Machine-learning estimates, not calculations

Calculations on cubic Ir (110) on top of rhombohedral Ga₂O₃ (011̄2) with ML-r2SCAN+rVV10 (remark: this method failed a lab check: work of separation) yield an interfacial work of separation of 2.32 J m⁻².